- rhombohedral PbMnAg2Cl6 (space group No. 146): ML-r²SCAN+U shifted to the HSE06 gap E_onset (direct absorption, α = 1/μm) 4.4 eV
- tetragonal FeZrGe3 (space group No. 107): ML-r²SCAN real permittivity ε′ at 633 nm 4
- orthorhombic CdK2Si (space group No. 63): ML-r²SCAN + spin-orbit coupling conduction band spin-splitting energy 0 meV
- LaTe/InGaAs2(001) Schottky junction: ML-r²SCAN with HSE06 band edges (remark: this method failed a lab check) Schottky barrier to the valence band 0.7 eV
- CaThGe2 (space group Cmcm): ML-r²SCAN crystallographic density D_x 6.8 g cm⁻³
- orthorhombic Mg6Ge2Si (space group No. 71), at 300 K: ML-r²SCAN lattice thermal conductivity including grain-boundary scattering (100 nm grains) 5 W/(m K)
- orthorhombic Al2PdZr (space group No. 63): ML-r²SCAN universal anisotropic index 0.6
- monoclinic V2Cl3F2 (space group No. 12): ML-r²SCAN+rVV10 crystallographic density D_x 3.1 g cm⁻³
- orthorhombic Sn11Zn17Ta24Ca6 (space group No. 25): ML-r²SCAN second-order elastic constant C13 65 GPa
- orthorhombic InHoS3 (space group No. 62): ML-r²SCAN optical birefringence 0.10
- tetragonal Sr2Ir3SiGa4 (space group No. 115): ML-r²SCAN Fermi velocity v_F (rms) 4.9 ×10⁵ m/s
- tetragonal Pt5TiPd4 (space group No. 123): ML-r²SCAN dielectric loss factor ε″ at 633 nm wavelength 26
- Sr2CoLaO5 (space group P21): ML-r²SCAN+U shifted to the HSE06 gap long-wavelength index of refraction 2.0
- triclinic Al2Y5O12 (space group No. 1): ML-r²SCAN+U phonon free energy F_ph(200 K) 58 meV/atom
- orthorhombic GaYCaS4 (space group No. 19): ML-r²SCAN maximum longitudinal piezoelectric voltage coefficient g_33* 14 mV m/N
- trigonal SnHf2C3 (space group No. 164): ML-r²SCAN bulk-to-shear modulus ratio 1.5